Estimates, from a fitted model

Columns: ML-estimated volume per atom [Å³]; ML-estimated Debye temperature Θ_D [kelvin]; ML-estimated energy of formation [eV/atom]
Gd0.1Dy0.9FeGe2O7 = 12.29 454 -2.37
PdMgLi2F7 = 11.14 428 -2.77
Cu2Lu2Ba4O9 = 15.94 319 -2.77
Sn0.09Pb0.91Se = 28.6 172 -0.49
BiZrMg = 23.9 229 -0.49
SrYAgSe3 [Cmcm] = 25.3 227 -1.71
SrTbLaO4 = 15.86 383 -3.60
Mn2LiGe = 13.90 366 -0.27